## amorphous Bi40Ta39La12Ti9 oxide
ML-r²SCAN+rVV10 results
remark: a learned potential made the glass
density: 7.81 g/cm³

## YPt2CuAl in P-42m
ML-DFT (r2SCAN) results
plasma frequency: 5.10 eV

## NiB on O-terminated diamond(111)
ML-DFT (r2SCAN) results
interface energy: -3.57 J/m²

## TiMnSi2 in P2_1
ML-DFT (r2SCAN) results
formation energy: -0.53 eV per atom

## Cs2ZrTa2WO11 in P-1
ML-DFT (r2SCAN) results
formation energy: -2.94 eV per atom

## ErScS3 in Pnma
ML-r²SCAN+rVV10, quasi-harmonic to first order results
mean linear thermal expansion at 300 K by r2SCAN: 9.7 10⁻⁶/K

## LiSnCl6 in R-3, (01-12) surface
ML-DFT (r2SCAN) results
ionization potential: 8.11 eV

## La2Gd4Ag3SbO13 in Pm
ML-DFT (r2SCAN) results
formation energy: -2.71 eV per atom